Estimated by a model fitted to DFT

With ML-r2SCAN, we obtain for interstitial Sn diffusion in θ-Al2O3 (doubly positive) a migration barrier of 1.23 eV. Calculations on vacancy-assisted diffusion of substitutional Ba on Si sites in 3C-SiC (net charge -4) with ML-estimated HSE06 yield a migration barrier of 4.23 eV.